Predictions of a model fitted to DFT (not calculations).

Nb₂NiPdSn₂ [Pm] by ML-HSE06 hybrid DFT -> estimated electronic band gap 0.52 eV
Ba₅La₃Se₈ [R3̄m] by ML-HSE06 hybrid DFT -> estimated electronic band gap 0.00 eV
AgGaO₂ [I4̄2d] by ML-HSEsol -> estimated electronic band gap 1.60 eV
F₃Pt₂Zr [P2₁/m] by ML-HSE06 hybrid DFT -> estimated electronic band gap 0.00 eV
BLu₃O₆ [Cmc2₁] by ML-HSE06 hybrid DFT -> estimated electronic band gap 6.10 eV
N₄Th₂Zr [Cmcm] by ML-HSE06 hybrid DFT -> estimated electronic band gap 0.89 eV
B₃Co₇ [P6₃mc] by ML-HSE06 hybrid DFT -> estimated electronic band gap 0.00 eV
FrK₂P [I4₁] by ML-HSE06 hybrid DFT -> estimated electronic band gap 0.88 eV
Ba4InTaO8 [Cmmm] by ML-GW (G₀W₀@r2SCAN) -> estimated electronic band gap 5.49 eV
BiNaO₆Ti₂ [C2/c] by ML-HSE06 hybrid DFT -> estimated electronic band gap 4.47 eV
BaBeGeO₄ [Pna2₁] by ML-HSE06 hybrid DFT -> estimated electronic band gap 5.93 eV
Mg3Ag2TeS2O13 [Cc] by ML-HSE06 hybrid DFT -> estimated electronic band gap 4.05 eV